KPbB5O9 in P21/c, B interstitial (B_i) | ML-hybrid DFT (HSE06) (remark: further charges may be stable) | transition level above valence band (+1/0): 3.97 eV
gallium aluminum phosphide Ga7AlP8 in F-43m | ML-r2SCAN+rVV10 | bulk modulus: 91 GPa
Si9O4N6(010) in Cm | ML-r2SCAN+rVV10 | ionization potential: 5.43 eV
C19H13ClN2 in P-1 | ML-r2SCAN+rVV10 | hole mass: 7.6 m_e
YNFe2B2C2 in P4mm | ML-DFT (r2SCAN) | bulk modulus: 189 GPa
SiC(110) [F-43m]/Ag2BaSnS4(010) heterointerface | ML-r2SCAN+rVV10 with HSE06 band edges | valence offset (film less substrate): -1.36 eV
CsAgSbF7 in I41md, at a temperature of 300 K | ML-DFT (r2SCAN) | isotopically pure lattice thermal conductivity: 0.43 W/(m K)
BL GaBr3 | ML-r2SCAN+rVV10 (remark: this method failed a lab check) | work of separation: 0.170 J/m²
ZnCu2SnW7Se8S10 in P-1 | ML-DFT (r2SCAN) | hole mass: 1.40 m_e
amorphous Ge31Sb21Se48 (at.%) | ML-r2SCAN with HSE06's shift (remark: a learned potential made the glass; this method failed a lab check) | estimated Tauc gap: 0.79 eV
ZrCr2 contact to c-BN(110) | ML-r2SCAN with HSE06 band edges (remark: this method failed a lab check) | electron barrier: 3.05 eV
Ta3N5(011) with a Rh(111) overlayer | ML-r2SCAN+rVV10 with HSE06 band edges | electron barrier: 0.47 eV